# Properties predicted by machine learning for known or invented materials (not simulated directly)

Calculations on Ba2PtF8 (No. 34) with ML-r2SCAN meta-GGA yield an electron effective mass mn* (density of states) of 9.9 m_0.

Calculations on MgMo2O4 (No. 141) with ML-r2SCAN+U yield an electron effective mass mn* (density of states) of 0.90 m_0.

Calculations on CsTlK2Sb2O5 (Cm) with ML-r2SCAN meta-GGA yield an electron effective mass mn* (density of states) of 1.80 m_0.

Calculations on C9As10O24 (No. 2) with ML-r2SCAN+U yield an electron effective mass mn* (density of states) of 6.7 m_0.

Calculations on Na2Sn2TeF10 (No. 136) with ML-r2SCAN meta-GGA yield an electron effective mass mn* (density of states) of 2.48 m_0.

With ML-r2SCAN meta-GGA, we obtain for Ra2RhCl2F4 (No. 139) an electron effective mass mn* (density of states) of 6.5 m_0.

With ML-r2SCAN meta-GGA, we obtain for SrBeSiO4 (No. 91) an electron effective mass mn* (density of states) of 0.47 m_0.

With ML-r2SCAN+rVV10, we obtain for ordered AgAlTe1.5S0.5 (No. 5) an electron effective mass mn* (density of states) of 0.172 m_0.